According to ML-r2SCAN, the (110) face of Cd2TiZrCs4O8 (space group I-4) has an ionization potential of 3.8 eV.
According to ML-r2SCAN+rVV10, the (114) face of Sn4Zn2BeMgAs8 (space group I-42m) has an ionization potential of 5.2 eV.
According to ML-r2SCAN+D4, the (11-3) face of OsRbO4F (space group C2/m) has an ionization potential of 7.7 eV.
At the ML-r2SCAN level, the (102) face of MnCaTe2 (space group P4/nmm) shows an ionization potential of 4.7 eV.
According to ML-r2SCAN+rVV10, the (101) face of MnGe2S4 (space group P21/m) has an ionization potential of 5.4 eV.
At the ML-r2SCAN level, the (111) surface of SrNdAlGeO6 (space group Pmmm) (remark: 4f levels left out) shows an ionization potential of 6.1 eV.
According to ML-r2SCAN+rVV10, the (02-21) face of silicon disulfide (space group P-3m1) has an ionization potential of 6.6 eV.
According to ML-r2SCAN, the (11-1) face of W8Ca7RaO32 (space group C2) has an ionization potential of 6.9 eV.
At the ML-r2SCAN level, the (101) face of InAuTe2 (space group I-42m) shows an ionization potential of 5.6 eV.
According to ML-r2SCAN, the (11-26) surface of KBeAsO4 (space group R-3) has an ionization potential of 6.2 eV.
According to ML-r2SCAN, the (0001) face of PbSn2CoMn2O8 (space group R-3) has an ionization potential of 4.1 eV.
At the ML-r2SCAN level, the (012) face of CdGeAsP (space group P-1) shows an ionization potential of 5.3 eV.